ML-r2SCAN meta-GGA gives the (312) facet of tetragonal PtV2 [I4/mcm] a work function φ of 4.25 eV.
ML-r2SCAN meta-GGA predicts that the (110) facet of cubic IrHo [Pm-3m] has a work function φ of 3.78 eV.
ML-r2SCAN meta-GGA gives the (101) facet of MnP-type cobalt arsenide a work function φ of 5.05 eV.
ML-r2SCAN meta-GGA gives the (01-18) facet of rhombohedral Y2B2Se [R-3m] a work function φ of 3.04 eV.
ML-GGA-PBEsol gives the (001) facet of orthorhombic CoMgB2 [Pnma] a work function φ of 4.14 eV.
ML-r2SCAN meta-GGA gives the (10-10) surface of Ba2BiGa6 [P-3m1] a work function φ of 2.63 eV.
ML-GGA-PBEsol gives the (211) surface of PrHf3 [Fm-3m] a work function φ of 3.26 eV.
ML-r2SCAN+rVV10 predicts that the (20-3) surface of Au2In5 [C2/m] has a work function φ of 4.18 eV.